Estimates, from a fitted model

# ML-estimated thermal conductivity [W/m·K]; ML-estimated hardness [GPa]; ML-estimated Debye temperature [K]
TeBr2: 1.0, 0.75, 125
NiZrO3: 6.0, 9, 559
RbNa2BiI6: 0.29, 0.58, 116
BrCl3: 1.1, 0.45, 140
Li2ZrS3: 1.9, 2.3, 364
CoAlO2: 27, 10, 694
NaRbCoS2: 1.5, 1.5, 225
Cu2.7Ag0.3SbSe3: 0.44, 1.9, 169
Zr2Ni12Si7 (space group P-6): 5.5, 10, 457
SeF6 (space group P-3m1): 1.5, 1.0, 152
TlMo3Br3Cl4: 0.73, 1.1, 136
Ca2P3: 3.8, 5.2, 431
CeBe2Sb2: 7.8, 4.3, 274
Ca3Zn3C8N2O19: 1.6, 3.5, 411
HoAl3(NO3)4 (space group R32): 2.4, 3.7, 425
CeCSbO2: 2.2, 4.8, 257
garnet-type Ca3In2Ge3O12: 5.4, 9, 513
BGeO3: 15, 11, 547
Rb3La3Nd4S8O28: 1.7, 4.0, 343
BaAl2GeS6 (space group R3): 1.0, 4.7, 291
NaSmTi2O6: 1.9, 9, 569
CdBiS: 1.1, 1.0, 142
VSnSb (space group F-43m): 3.2, 3.1, 243
LiAlS2: 10, 2.8, 420
La3Ga5O12: 4.6, 10, 452
Si3P4: 12, 9, 494
ZnSnP0.74As1.26 (space group I-42d): 3.3, 5.3, 305
K3Rb2PtI3Br4: 0.41, 0.54, 126
Co2CdO4: 7.8, 10, 439
RbCuF3: 2.0, 2.3, 303
CuGe2: 39, 5.0, 321
Zn0.97Be0.03Se: 9, 1.6, 279